Al3Ti4Ta2NbO20 (Pnc2) | ML-r2SCAN | mean electron mass: 2.68 m_e
Nb3La on amorphous ZrO2 with 4.5 O/nm² between them | ML-r2SCAN (remark: a learned potential made the glass; this method failed a lab check) | effective work function: 3.54 eV
Cu (100)/single-layer PtS2 contact | ML-r2SCAN+rVV10 with HSE06 band edges (remark: this method failed a lab check) | electron barrier: 1.03 eV
AgPd7Se8 (P2/m) | ML-r2SCAN | energy of formation: -0.33 eV/atom